Estimated by a model fitted to DFT

Task: estimate the surrogate r2SCAN+rVV10 result for cubic Laves phase HfMo2 (111) grown on cubic Si (111) (remark: this method failed a lab check: work of separation).
Answer: work of separation 3.94 J/m²

Q: What does surrogate r2SCAN+rVV10 give for R-3m HgIn(11-20) on Pm-3m RuAl(110)?
A: The work of separation is 2.44 J/m².

Q: What does surrogate r2SCAN+rVV10 give for cubic YMg (100) grown on hexagonal Tb (10-10)?
A: The work of separation is 2 J/m².

Task: estimate the surrogate r2SCAN+rVV10 result for I4/mmm In(110) on P63/mmc MoSe2(0001) (remark: this method failed a lab check: work of separation).
Answer: work of separation 0.41 J/m²

Task: estimate the surrogate r2SCAN+rVV10 result for hexagonal Zr5Al3C (10-11) grown on rhombohedral KSmS2 (10-14) (remark: this method failed a lab check: work of separation).
Answer: work of separation 1.4 J/m²

Task: estimate the surrogate r2SCAN+rVV10 result for 6H SiC (10-10) grown on wurtz-stannite Cu2MgSiS4 (010).
Answer: work of separation 1.53 J/m²

Task: estimate the surrogate r2SCAN+rVV10 result for orthorhombic Ru4Si3 (001) grown on η′-Cu6Sn5 (110).
Answer: work of separation 3.07 J/m²

Task: estimate the surrogate r2SCAN+rVV10 result for rutile RuO2 (100) grown on cubic KMgF3 (110) (remark: this method failed a lab check: work of separation).
Answer: work of separation 1.37 J/m²

Task: estimate the surrogate r2SCAN+rVV10 result for Pm-3n Nb3Au(100) on P21/m ZrS3(001) (remark: this method failed a lab check: work of separation).
Answer: work of separation 2.35 J/m²

Q: What does surrogate r2SCAN+rVV10 give for L21 Co2FeAl (110) grown on B2 YAg (100)?
A: The work of separation is 3.33 J/m².

Q: What does surrogate r2SCAN+rVV10 give for tetragonal Ta2B (001) grown on tetragonal Y2BiO2 (001)?
A: The work of separation is 2.79 J/m².

Q: What does surrogate r2SCAN+rVV10 give for orthorhombic Mo2C (010) grown on cubic YZn (110)?
A: The work of separation is 3.74 J/m².

Task: estimate the surrogate r2SCAN+rVV10 result for L21 Co2FeAl (110) grown on cubic Tl2PtCl6 (110) (remark: this method failed a lab check: work of separation).
Answer: work of separation 1.28 J/m²

Q: What does surrogate r2SCAN+rVV10 give for Pnma Nb2C(100) on Pna21 CdP2(100) (remark: this method failed a lab check: work of separation)?
A: The work of separation is 2.27 J/m².

Task: estimate the surrogate r2SCAN+rVV10 result for orthorhombic Y3Ge5 (011) grown on CsCl-type PrHg (100).
Answer: work of separation 2.21 J/m²

Task: estimate the surrogate r2SCAN+rVV10 result for cubic YNiBi (110) grown on cubic GaSb (110).
Answer: work of separation 1.84 J/m²